{"formula": "ZnMg2Na2H8", "sg": "#111", "xc": "ML-r2SCAN meta-GGA", "remark": "without LO-TO splitting", "maximum zone-center phonon frequency (no LO-TO splitting) [cm^-1]": 1689}
{"formula": "Hf4Te3Mo4P", "sg": "#166", "xc": "ML-r2SCAN meta-GGA", "remark": "without LO-TO splitting", "maximum zone-center phonon frequency (no LO-TO splitting) [cm^-1]": 332}
{"formula": "In3Li2BSe8", "sg": "#10", "xc": "ML-r2SCAN meta-GGA", "remark": "without LO-TO splitting", "maximum zone-center phonon frequency (no LO-TO splitting) [cm^-1]": 691}
{"formula": "AlPtFeZr", "sg": "#216", "xc": "ML-r2SCAN meta-GGA", "remark": "without LO-TO splitting", "maximum zone-center phonon frequency (no LO-TO splitting) [cm^-1]": 278}
{"formula": "SrN4Ti9", "sg": "P2/c", "xc": "ML-r2SCAN+U", "remark": "without LO-TO splitting", "maximum zone-center phonon frequency (no LO-TO splitting) [cm^-1]": 630}
{"formula": "K4NaZrH12Rh2", "sg": "#164", "xc": "ML-r2SCAN meta-GGA", "remark": "without LO-TO splitting", "maximum zone-center phonon frequency (no LO-TO splitting) [cm^-1]": 1915}
{"formula": "LiCa3OsO6", "sg": "R-3c", "xc": "ML-r2SCAN meta-GGA", "remark": "without LO-TO splitting", "maximum zone-center phonon frequency (no LO-TO splitting) [cm^-1]": 752}
{"formula": "CuHo3AsS7", "sg": "#173", "xc": "ML-r2SCAN meta-GGA", "remark": "without LO-TO splitting", "maximum zone-center phonon frequency (no LO-TO splitting) [cm^-1]": 389}
{"formula": "Ca2SeF2", "sg": "#12", "xc": "ML-PBE0", "remark": "without LO-TO splitting", "maximum zone-center phonon frequency (no LO-TO splitting) [cm^-1]": 354}
{"formula": "Cu2ScLaO2S2", "sg": "#99", "xc": "ML-r2SCAN meta-GGA", "remark": "without LO-TO splitting", "maximum zone-center phonon frequency (no LO-TO splitting) [cm^-1]": 524}
{"formula": "Sr3NiGa3", "sg": "C2/m", "xc": "ML-r2SCAN meta-GGA", "remark": "without LO-TO splitting", "maximum zone-center phonon frequency (no LO-TO splitting) [cm^-1]": 205}
{"formula": "Au6Hg2MgS6", "sg": "#33", "xc": "ML-r2SCAN+rVV10", "remark": "without LO-TO splitting", "maximum zone-center phonon frequency (no LO-TO splitting) [cm^-1]": 394}
{"formula": "Zn2SbN3", "sg": "#4", "xc": "ML-r2SCAN meta-GGA", "remark": "without LO-TO splitting", "maximum zone-center phonon frequency (no LO-TO splitting) [cm^-1]": 727}
{"formula": "SrSiAs2", "sg": "#160", "xc": "ML-r2SCAN+rVV10", "remark": "without LO-TO splitting", "maximum zone-center phonon frequency (no LO-TO splitting) [cm^-1]": 415}
{"formula": "MoZnBa2O6", "sg": "#225", "xc": "ML-r2SCAN meta-GGA", "remark": "without LO-TO splitting", "maximum zone-center phonon frequency (no LO-TO splitting) [cm^-1]": 783}
{"formula": "Cs2Ti2Be4Au3", "sg": "P6mm", "xc": "ML-r2SCAN meta-GGA", "remark": "without LO-TO splitting", "maximum zone-center phonon frequency (no LO-TO splitting) [cm^-1]": 541}